Machine-learning estimates, not calculations

* TiIr3(111) covered by TaRu(110): ML-predicted r²SCAN+rVV10 work of separation per unit area 5.7 J/m²
* Fm-3m Li2Te(111) on C2/c NdNbO4(22-1): ML-predicted r²SCAN+rVV10 work of separation per unit area 0.7 J/m²
* TiS3(10-1) covered by Ti5Se4(100): ML-predicted r²SCAN+rVV10 (remark: this method failed a lab check: work of separation) work of separation per unit area 0.8 J/m²
* BaSiF6(11-20) covered by CaMg2Sb2(0001): ML-predicted r²SCAN+rVV10 work of separation per unit area 0.5 J/m²
* SrMg2N2(0001) covered by Lu(10-11): ML-predicted r²SCAN+rVV10 (remark: this method failed a lab check: work of separation) work of separation per unit area 1.9 J/m²
* Pm-3n Nb3Au(111) on Im-3m Li(111): ML-predicted r²SCAN+rVV10 work of separation per unit area 2.3 J/m²
* MnSe(100) covered by Sr2TiO4(001): ML-predicted r²SCAN+rVV10 work of separation per unit area 1.2 J/m²
* Fm-3m Rh(110) on P63/mmc SrAgP(10-10): ML-predicted r²SCAN+rVV10 (remark: this method failed a lab check: work of separation) work of separation per unit area 2.2 J/m²